Approximate values from a learned model for possibly hypothetical materials:

We ran ML-r2SCAN+rVV10 with HSE06 band edges on ML SnS contacted by NiSi$_2$(111) (remark: this method failed a lab check) and found that its electron barrier is 1.02 eV.
We ran ML-r2SCAN+rVV10 with HSE06 band edges on ML SnS contacted by Sb(0001) (remark: this method failed a lab check) and found that its electron barrier is 1.09 eV.
We ran ML-r2SCAN+rVV10 with HSE06 band edges on ML InSe contacted by In(001) (remark: this method failed a lab check) and found that its electron barrier is 0.14 eV.
We ran ML-r2SCAN+rVV10 with HSE06 band edges on ML PdSe$_2$ contacted by NiSi$_2$(110) (remark: this method failed a lab check) and found that its electron barrier is 0.96 eV.
When ML arsenene contacted by Ti(11-20) is calculated with ML-r2SCAN+rVV10 with HSE06 band edges (remark: this method failed a lab check), the electron barrier is 1.40 eV.
We ran ML-r2SCAN+rVV10 with HSE06 band edges on ML InSe contacted by Mo(111) (remark: this method failed a lab check) and found that its electron barrier is 1.00 eV.
We ran ML-r2SCAN+rVV10 with HSE06 band edges on ML GeSe contacted by Co(10-10) (remark: this method failed a lab check) and found that its electron barrier is 0.82 eV.
We ran ML-r2SCAN+rVV10 with HSE06 band edges on ML GeSe contacted by Fe(110) (remark: this method failed a lab check) and found that its electron barrier is 1.00 eV.
When ML PdSe$_2$ contacted by Mg(0001) is calculated with ML-r2SCAN+rVV10 with HSE06 band edges (remark: this method failed a lab check), the electron barrier is 0.91 eV.
When monolayer antimonene on Cu(100) is calculated with ML-r2SCAN+rVV10 with HSE06 band edges (remark: this method failed a lab check), the electron barrier is 0.74 eV.
When ML BiOCl contacted by Ru(10-11) is calculated with ML-r2SCAN+rVV10 with HSE06 band edges (remark: this method failed a lab check), the electron barrier is -0.31 eV.
When ML WSSe (Se side down) contacted by Sb(0001) is calculated with ML-r2SCAN+rVV10 with HSE06 band edges (remark: this method failed a lab check), the electron barrier is 0.78 eV.
We ran ML-r2SCAN+rVV10 with HSE06 band edges on ML SnO contacted by Ni(110) (remark: this method failed a lab check) and found that its electron barrier is 1.95 eV.
We ran ML-r2SCAN+rVV10 with HSE06 band edges on ML ZrSe$_2$ contacted by Os(10-10) (remark: this method failed a lab check) and found that its electron barrier is 0.43 eV.
We ran ML-r2SCAN+rVV10 with HSE06 band edges on monolayer phosphorene on Sc(10-10) (remark: this method failed a lab check) and found that its electron barrier is 1.03 eV.
When ML HfSe$_2$ contacted by Au(100) is calculated with ML-r2SCAN+rVV10 with HSE06 band edges (remark: this method failed a lab check), the electron barrier is 0.27 eV.